formula & functional & remark & hole barrier from the first layer into the second [eV] \\
\hline
CdSTe (Te fraction 0.3125)/HgCdTe (Hg fraction 0.6875) heterostructure, (110) orientation, at the in-plane lattice constant of InP & ML-HSE06 + SOC & this method failed a lab check & -1.1 \\